Properties predicted by machine learning (not simulated directly)

ML-r2SCAN run on Rb₂P₂S₆ (space group Immm, no. 71), (001) surface plane finished: surface energy per unit area = 0.12 J m-2
ML-r2SCAN run on HoScS₃ (space group Pnma, no. 62), (211) surface plane finished: surface energy per unit area = 0.82 J m-2